Surrogate-model predictions

Task: estimate the ML-estimated HSE06 result for a single Se atom replacing Si directly beside an interstitial K atom in Si-I.
Answer: energy released by the reaction Se_Si(+2) + K_i(+1) → Se_Si–K_i(+3) -0.67 eV

Task: estimate the surrogate HSE06 result for tin substituting for hafnium next to interstitial nitrogen in monoclinic HfO2.
Answer: complex binding energy with E_F at mid-gap 0.22 eV